Surrogate-model predictions

compound & theory & work of separation per unit area [J/m²] \\
\hline
Pa-3 PdSb2(111) on P6/mmm MgB2(10-11) & ML-predicted r²SCAN+rVV10 & 2.16 \\